Cs₂SiH₅F (I4mm) by ML-r2SCAN meta-GGA => electron effective mass 0.59 m0
Cs₂TlZn₄BiCl₁₆ (C2) by ML-r²SCAN+U+rVV10 => hole effective mass mh* 8.4 m0
Ta4CoOs3C4 (Pmc21) by ML-DFT (PBEsol) => intrinsic resistivity at 300 K 73 μΩ·cm
amorphous indium germanium gallium zinc oxide (Ge/(In+Ge+Ga+Zn) = 0.25, Ga/(In+Ge+Ga+Zn) = 0.14, Zn/(In+Ge+Ga+Zn) = 0.06) by ML-r²SCAN+rVV10 (remark: a learned potential made the glass) => energy of formation -1.80 eV/atom
amorphous AlGaO₃/ML MoS₂ interface by ML-r²SCAN with hybrid band edges (remark: a learned potential made the glass; this method failed a lab check) => conduction band offset of AlGaO₃ with respect to MoS₂ 1.02 eV
P3₁21 Se(10-10)/I4/mcm Pt₃Ge(211) junction by ML-r²SCAN+rVV10 (remark: this method failed a lab check) => ideal work of separation (W_sep) 1.42 J m⁻²
Hf₂Sn (Pnma), neutral missing tin atom (v_{Sn}), tin chemical potential at its upper limit by ML-r2SCAN meta-GGA => formation energy 3.29 eV
Co₄C (Pm-3m) by ML-r2SCAN meta-GGA => predicted VBM–CBM gap 0.00 eV
Sc₈CuMo₉O₄₀(01-11) surface (R-3c), from the bulk band edges by ML-r2SCAN meta-GGA => valence band maximum below the vacuum level 7.40 eV
Hf₂ZrBe₃Al₃Pd₄ (P1) by ML-r2SCAN meta-GGA => predicted VBM–CBM gap 0.00 eV
MnSi2 (I4/mmm), Mn and Si on each other's sites, charge: 0 by ML-r2SCAN meta-GGA => energy cost of swapping two nearby atoms 3.26 eV
amorphous SiTiLaON (31.7 at.% Si, 2.9 at.% Ti, 1.8 at.% La, 47.1 at.% O and 16.5 at.% N) by an ML model of a learned potential => density (d) 2.76 g/cc
ScAuSe₂ (R-3m) by ML-r²SCAN+rVV10 => electron effective mass 0.58 m0
Fd-3m C(110)/I-42d ZnCN₂(110) by ML-r²SCAN+rVV10 with HSE06 band edges => valence band offset of C with respect to ZnCN₂ 0.59 eV
C2/m SrBi₂O₄(100)/P6₃/mmc GaSe(0001) by ML-r²SCAN+rVV10 with HSE06 band edges => valence band offset of SrBi₂O₄ with respect to GaSe -0.01 eV
ML ZrSe₂ contacted by Ti(11-20) by ML-r²SCAN+rVV10 with HSE06 band edges (remark: this method failed a lab check) => Schottky barrier to the conduction band 0.53 eV